# Properties predicted by machine learning

| Crystal | Symmetry | System | Functional | Ionization energy [eV] |
|---|---|---|---|---|
| CdGe7As2 | P-4n2 | (113) surface | ML-r2SCAN | 4.9 |